Estimated by a model fitted to DFT

{"formula": "Pm-3m TbMg(111) on Pm-3m LaZn(110)", "xc": "estimated r2SCAN+rVV10", "work per unit area to separate the interface into two free surfaces [J m-2]": 1.9}
{"formula": "Sr(111)/SiC(110) (zinc blende type) interface", "xc": "estimated r2SCAN+rVV10", "remark": "this method failed its lab check", "reversible work per unit area to separate the interface into two free surfaces [J m-2]": 2}
{"formula": "trigonal PtS2(0001) covered by 6H SiC(0001)B", "xc": "estimated r2SCAN+rVV10", "work per unit area to separate the interface into two free surfaces [J m-2]": 0.8}
{"formula": "Cmcm AgCuS(001) on P4/nmm LaOF(101)", "xc": "estimated r2SCAN+rVV10", "work per unit area to separate the interface into two free surfaces [J m-2]": 0.8}
{"formula": "cubic VTc(100) covered by tetragonal SrGa4(103)", "xc": "estimated r2SCAN+rVV10", "work per unit area to separate the interface into two free surfaces [J m-2]": 3.5}
{"formula": "cubic La2Zr2O7(110) covered by cubic Au(111)", "xc": "estimated r2SCAN+rVV10", "remark": "this method failed a lab check: work of separation", "work per unit area to separate the interface into two free surfaces [J m-2]": 0.7}
{"formula": "cubic ScPtSb(110) covered by monoclinic SrAl4O7(001)", "xc": "estimated r2SCAN+rVV10", "work per unit area to separate the interface into two free surfaces [J m-2]": 1.9}
{"formula": "Fm-3m SrSe(100) on P3121 B2O3(01-11)", "xc": "estimated r2SCAN+rVV10", "work per unit area to separate the interface into two free surfaces [J m-2]": 0.5}
{"formula": "Pbam Ru5Si3(110) on Fm-3m Au(110)", "xc": "estimated r2SCAN+rVV10", "work per unit area to separate the interface into two free surfaces [J m-2]": 3.5}
{"formula": "monoclinic As2Te3(001) covered by tetragonal CaGeN2(001)", "xc": "estimated r2SCAN+rVV10", "work per unit area to separate the interface into two free surfaces [J m-2]": 0.7}
{"formula": "tetragonal YSi2(103) covered by cubic Ir(111)", "xc": "estimated r2SCAN+rVV10", "work per unit area to separate the interface into two free surfaces [J m-2]": 3.9}
{"formula": "orthorhombic ScGe(001) covered by hexagonal CoSn(10-10)", "xc": "estimated r2SCAN+rVV10", "work per unit area to separate the interface into two free surfaces [J m-2]": 2.6}
{"formula": "orthorhombic Zn2PN3(100) covered by orthorhombic Ru4Si3(001)", "xc": "estimated r2SCAN+rVV10", "remark": "this method failed a lab check: work of separation", "work per unit area to separate the interface into two free surfaces [J m-2]": 1.8}
{"formula": "P63/mmc LaSeF(10-10) on P21/c HfO2(10-1)", "xc": "estimated r2SCAN+rVV10", "work per unit area to separate the interface into two free surfaces [J m-2]": 0.9}
{"formula": "rhombohedral Bi(01-12) covered by cubic Cu(110)", "xc": "estimated r2SCAN+rVV10", "work per unit area to separate the interface into two free surfaces [J m-2]": 1.7}
{"formula": "tetragonal Rb2HgO2(001) covered by hexagonal Ti3Al(0001)", "xc": "estimated r2SCAN+rVV10", "remark": "this method failed a lab check: work of separation", "work per unit area to separate the interface into two free surfaces [J m-2]": 0.4}